formula; symmetry; system; method; vacuum work function [eV]
(0 4 1)-oriented ScSeZn surface; No. 63; -; ML-r2SCAN; 3.62
(1 1 8)-oriented Au2Ir2Y surface; No. 139; -; ML-r2SCAN; 4.44
(10-11)-oriented AlB4Li surface; No. 191; -; ML-r2SCAN; 3.79
WGe2 (tungsten digermanide); No. 63; (0 2 1) surface; ML-r2SCAN; 4.73
BaCu2Pd; R-3m; (10-11) surface; ML-PBEsol; 2.89
(3 1 -5)-oriented Pd2Sc2Zn3 surface; No. 12; -; ML-r2SCAN; 3.90
(1 1 0)-oriented Pt2RhZn3 surface; No. 123; -; ML-r2SCAN; 4.92
(11-20)-oriented ordered Sc2Ga0.5Al0.5N surface; No. 187; -; ML-PBEsol; 3.02